ordered Sb0.5P1.5Sn (space group Cc), tin interstitial (Sn_i); ML-HSE06 (remark: further charges may be stable); donor level (+1/0) above Ev: 0.62 eV
interface between Ta(110) and wolframite-type ZnWO4(010); ML-r2SCAN+rVV10 (remark: this method failed a lab check); W_sep: 2.19 J/m^2
KI5 (space group P-1); ML-HSE06; estimated band-gap energy: 1.96 eV
Co2Si3 (space group P-4c2); ML-r2SCAN, quasi-harmonic to first order; r²SCAN orientation-averaged coefficient of linear thermal expansion at 300 K: 8.7 ppm/K
4H-SiC with an a-Tm0.7Si0.3O0.37N0.86 overlayer; ML-r2SCAN with hybrid band edges (remark: a learned potential made the glass; this method failed a lab check; 4f levels left out); CBO (Tm0.7Si0.3O0.37N0.86 relative to 4H-SiC): 0.19 eV
Ag2B2SeTe3 (space group C2), Ag/B site exchange, charge: 0; ML-r2SCAN; defect formation energy E_form of a closely spaced antisite pair: 1.59 eV
KZn4Sb3O12 (space group R3), Zn on K's site; ML-r2SCAN with HSE06 band edges (remark: further charges may be stable); acceptor level (0/-1) above Ev: 3.51 eV
a-Ge25In3Te72; ML-r2SCAN+rVV10 (remark: a learned potential made the glass); energy of formation from the elements: 0.05 eV atom⁻¹
a-SiBiOxNy (Si:Bi = 92:8, O:N = 23:77); ML-r2SCAN+rVV10 (remark: a learned potential made the glass); Young's modulus E: 197 GPa
Ru11HNbO47 (space group P1); ML-optB86b-vdW; enthalpy of formation: -0.84 eV atom⁻¹
a-Mg0.89Lu0.11O1.055; ML-r2SCAN+rVV10 (remark: a learned potential made the glass); energy of formation from the elements: -2.94 eV atom⁻¹
MoPdAs (space group P-62m), (21-31) surface; ML-r2SCAN; work function Φ: 4.52 eV